# Neural-network predictions for possibly hypothetical materials (not first-principles results)

ML-DFT (r2SCAN) predicts that glassy Nb62Ni9B29 (remark: a learned potential made the glass; the modulus is about 15% above a fully relaxed glass's) has an E of 187 GPa.
ML-r2SCAN+rVV10 predicts that Se49S51 glass (remark: a learned potential made the glass) has an E of 11.3 GPa.
ML-DFT (r2SCAN) predicts that glassy Ni52B36Nb7Hf5 (remark: a learned potential made the glass; the modulus is about 15% above a fully relaxed glass's) has an E of 181 GPa.
ML-r2SCAN+rVV10 predicts that Sb17Ge15Si4Se64 glass (remark: a learned potential made the glass) has an E of 16.1 GPa.
ML-r2SCAN+rVV10 gives 27.4Al2O3–49.7TiO2–22.9ZrO2 glass (mol%) (remark: a learned potential made the glass) an E of 140 GPa.
ML-r2SCAN+rVV10 gives Ge16Se73S11 glass (remark: a learned potential made the glass) an E of 12.1 GPa.
ML-r2SCAN+rVV10 predicts that amorphous Ag75Al25 oxynitride with 34% N (remark: a learned potential made the glass) has an E of 76 GPa.
ML-r2SCAN+rVV10 predicts that B54C16N15Ta15 glass (density 2.054 g/cm³) (remark: a learned potential made the glass) has an E of 205 GPa.
ML-r2SCAN+rVV10 gives amorphous Nb59Co28N13 at 2.359 g/cm³ (remark: a learned potential made the glass) an E of 171 GPa.
ML-DFT (r2SCAN) predicts that glassy Fe58B17Ta17Ga8 (remark: a learned potential made the glass; the modulus is about 15% above a fully relaxed glass's) has an E of 161 GPa.
ML-r2SCAN+rVV10 predicts that Ga17Ge4S79 glass (remark: a learned potential made the glass) has an E of 17.3 GPa.
ML-r2SCAN+rVV10 gives amorphous Hf52Al48 oxynitride with 18% N (remark: a learned potential made the glass) an E of 162 GPa.
ML-r2SCAN+rVV10 gives Fe88O12 glass (density 2.981 g/cm³) (remark: a learned potential made the glass) an E of 242 GPa.
ML-r2SCAN+rVV10 predicts that 44.7BaO–14.9Al2O3–31.1SiO2–9.3La2O3 glass (mol%) (remark: a learned potential made the glass) has an E of 60 GPa.
ML-r2SCAN+rVV10 gives Si0.67La0.33O1.223N0.408 glass (remark: a learned potential made the glass) an E of 94 GPa.
ML-r2SCAN+rVV10 gives Y0.42Si0.33Ti0.25O1.415N0.25 glass (remark: a learned potential made the glass) an E of 112 GPa.